Machine-learning estimates, not calculations

compound & space group & case & theory & remark & result \\
\hline
theta-alumina & No. 12 & Mo-Y pair (MoAl–YAl) & ML-estimated HSE06 & shallow levels aren't counted & transition level ε(+/2+) measured from the VBM 1.97 eV \\
wurtzite aluminum nitride & - & Fe-vacancy pair (FeAl–VAl) & ML-HSE06 & shallow levels aren't counted & transition level ε(4-/3-) measured from the VBM 5.04 eV \\
3C-silicon carbide & - & interstitial P (P_i) diffusion, triply positive & surrogate HSE06 & - & migration barrier 2.45 eV \\
alpha-germanium & - & Ag-F pair (Ag_Ge–F_i) & surrogate HSE06 & shallow levels aren't counted & transition level ε(0/+) measured from the VBM 0 eV \\